Approximate values from a learned model for known or invented materials (not first-principles results):

We ran ML-HSE06 on a learned potential's paths on migration of the oxygen vacancy in VSb3(PO4)4 (Pm) (ion charge: -2, path: the easiest) and found that its migration barrier is 0.8 eV.
When O migration by the vacancy mechanism in Y2Hf2O7 (Fd-3m) (charge: -2, path: the easiest) is calculated with ML-HSE06 on a learned potential's paths, the migration barrier is 0.7 eV.
When silver hopping between interstitial positions in Ag7MgAs2 (I4/mmm) (path: the easiest) is calculated with ML-r2SCAN on a learned potential's paths, the migration barrier is 0.1 eV.
We ran ML-HSE06 on a learned potential's paths on F migration by the vacancy mechanism in Al3Sn2F17 (C2/c) (charge: -1, path: the easiest) and found that its migration barrier is 0.7 eV.
We ran ML-r2SCAN on a learned potential's paths on migration of the carbon vacancy in MoC (molybdenum monocarbide) (P6_3/mmc) (path: the easiest) and found that its migration barrier is 2.6 eV.
When migration of the oxygen vacancy in Sr2PdZrO6 (P2_1/c) (ion charge: -2, path: the easiest) is calculated with ML-r2SCAN on a learned potential's paths, the migration barrier is 1.0 eV.
We ran ML-HSE06 on a learned potential's paths on zinc hopping between interstitial positions in ZnSe (zinc monoselenide) (P6_3mc) (ion charge: 2, path: the easiest) and found that its migration barrier is 0.5 eV.
When sulfur hopping between interstitial positions in Ca6Hf3Al2Si2S18 (Pbam) (ion charge: 1, path: the easiest) is calculated with ML-HSE06 on a learned potential's paths, the migration barrier is 0.8 eV.
We ran ML-HSE06 on a learned potential's paths on migration of the oxygen vacancy in Ba7Hg2Zn4Hf4O21 (I-4m2) (ion charge: 1, path: the easiest) and found that its migration barrier is 0.7 eV.
When oxygen hopping between interstitial positions in CdInPO (R3m) (path: the easiest) is calculated with ML-HSE06 on a learned potential's paths, the migration barrier is 1.0 eV.
We ran ML-r2SCAN on a learned potential's paths on Pd migration by the interstitial mechanism in Pd2HfSb (P63/mmc) (path: the easiest) and found that its migration barrier is 0.7 eV.
When O migration by the vacancy mechanism in LaAlO3 (R-3c) (charge: -2, path: the easiest) is calculated with ML-r2SCAN on a learned potential's paths, the migration barrier is 0.5 eV.
We ran ML-HSE06 on a learned potential's paths on migration of the arsenic vacancy in Na3LiAs4Se8 (C2/m) (ion charge: 2, path: the easiest) and found that its migration barrier is 0.9 eV.
When migration of the lanthanum vacancy in La3PtO7 (C2) (ion charge: 3, path: the easiest) is calculated with ML-r2SCAN on a learned potential's paths, the migration barrier is 1.7 eV.
When migration of the zinc vacancy in Ir2Zn3 (I4/mmm) (path: the easiest) is calculated with ML-r2SCAN on a learned potential's paths, the migration barrier is 0.7 eV.
We ran ML-HSE06 on a learned potential's paths on migration of the oxygen vacancy in Sm(IO3)3 (samarium(III) iodate) (P2_1/c) (ion charge: 1, path: the easiest) and found that its migration barrier is 0.7 eV.
We ran ML-r2SCAN on a learned potential's paths on migration of the oxygen vacancy in Sr4HfTi3O12 (P-1) (ion charge: -2, path: the easiest) and found that its migration barrier is 0.6 eV.
We ran ML-r2SCAN on a learned potential's paths on strontium hopping between interstitial positions in SrMg6Be3O10 (Cmmm) (ion charge: 2, path: the easiest) and found that its migration barrier is 1.6 eV.
When S migration by the vacancy mechanism in Sm3CoGaS7 (P63) (charge: -2, path: the easiest) is calculated with ML-r2SCAN on a learned potential's paths, the migration barrier is 1.0 eV.
We ran ML-r2SCAN on a learned potential's paths on migration of the oxygen vacancy in Lu2Hf2O7 (lutetium hafnate) (Fd-3m) (ion charge: -2, path: the easiest) and found that its migration barrier is 0.7 eV.
We ran ML-r2SCAN on a learned potential's paths on Be migration by the interstitial mechanism in Hf3Be3N (Fd-3m) (path: the easiest) and found that its migration barrier is 0.6 eV.
When migration of the oxygen vacancy in HfO2 (hafnium dioxide) (P2_1/c) (ion charge: -2, path: the easiest) is calculated with ML-r2SCAN on a learned potential's paths, the migration barrier is 0.8 eV.
When migration of the lanthanum vacancy in NaLaS2 (sodium lanthanum disulfide) (R-3m) (ion charge: 3, path: the easiest) is calculated with ML-r2SCAN+rVV10 on a learned potential's paths, the migration barrier is 1.8 eV.
When migration of the cadmium vacancy in CdNi2Ga(PO4)3 (Imma) (ion charge: 2, path: the easiest) is calculated with ML-HSE06 on a learned potential's paths, the migration barrier is 1.4 eV.